Estimates, from a fitted model

Columns: ML-estimated Debye θ [K]; ML-estimated rigidity modulus [GPa]; ML-estimated formation enthalpy per atom [eV per atom]; ML-estimated thermal conductivity [W/mK]
Ti0.023Cr2.002Se2.94Te0.06: 275 35.5 -0.70 2.1
LaSr0.38Ba0.62NiO4: 364 60 -2.69 3.3
ordered Al0.25Ga0.75Sb: 277 32.9 -0.24 14
Ba4P2Te: 178 17.8 -1.40 0.71
As1 Mg23 Nd6: 285 21.5 -0.22 7.6
Hf1 Pt2 Si1: 257 71 -1.05 10
V0.77Re0.23: 389 75 -0.23 52
Mo4Ga20.3S0.7: 274 49.8 -0.18 3.9
Ag1 Pd4 Yb1 (F-43m): 247 47.1 -0.48 34
La0.95Sc0.05Cu0.4Te2: 213 26.1 -1.37 0.9
Cd3 Ge2 Te6: 154 13.6 -0.31 0.9
Eu0.75La0.25Co5: 306 48.0 -0.05 16
Cd3Eu2Si3O12 (Ia-3d): 421 55 -2.79 4.1
Al0.8Ta0.2: 484 89 -0.25 30
SrMn2Al2P4: 351 36.4 -0.85 3.3
Ge1 Pt1 Y1: 284 58 -1.16 15
Ga1.1In0.9Se3: 209 18.0 -0.74 1.1
Pr3 S2 Si1: 304 44.4 -1.85 15
LuHg2: 175 32.2 -0.46 24
F6 Mg1 Mn1: 464 38.5 -3.03 4.9
DyRh0.92Ir0.08In5 (P4/mmm): 247 41.7 -0.50 45
Ir4 Pd7 Sb6: 209 40.4 -0.41 10
Ni4Sb9.6Sn2.4 (Im-3): 238 40.4 -0.20 17
Ba0.2Sr0.8Pb3: 133 17.1 -0.43 14